Rough figures, taken from calculations and perturbed at random.

If you need the metastable (2-/3-) charge transition level below the CBM for a pair made of an Al dopant on a Zr site and an O-site vacancy in HfZrO4 (Pc, #7, an ordered alloy), approximate hybrid DFT (HSE06) gives 0.68 eV.
For Ca on Hf's site next to F on O's site in monoclinic HfO2 (P21/c) (remark: the host may rearrange around Ca_Hf–F_O(+1)), we find the approximate hybrid DFT (HSE06) metastable (+/0) charge transition level below the CBM to be 4.63 eV.
Our approximate hybrid DFT (HSE06) estimate of the metastable (+/0) charge transition level below the CBM for Al on Y's site next to interstitial O in cubic Y2O3 (Ia-3) is 4.9 eV.
The metastable (0/-) charge transition level below the CBM obtained with approximate hybrid DFT (HSE06) for Ca on Al's site next to interstitial Cu in alpha-Al2O3 (R-3c) is about 0.40 eV.
For a pair made of a Ge dopant on an Y site and an O interstitial in cubic Y2O3 (remark: Ge_Y–O_i(-1) is lower with its parts further apart), the metastable (0/-) charge transition level below the CBM at the approximate hybrid DFT (HSE06) level of theory is about 4.22 eV.
In approximate hybrid DFT (HSE06), the metastable (0/-) charge transition level below the CBM associated with a pair made of a Ge dopant on an Y site and H at an interstitial site in cubic Y2O3 (Ia-3, #206) is about 0.7 eV.
Next is a pair made of a C dopant on a Si site and a Ge dopant on a Si site in quartz (SiO2) (P3_221, #154) (remark: the host may rearrange around C_Si–Ge_Si(-2)), where approximate hybrid DFT (HSE06) puts the metastable (-/2-) charge transition level below the CBM at 1.69 eV.
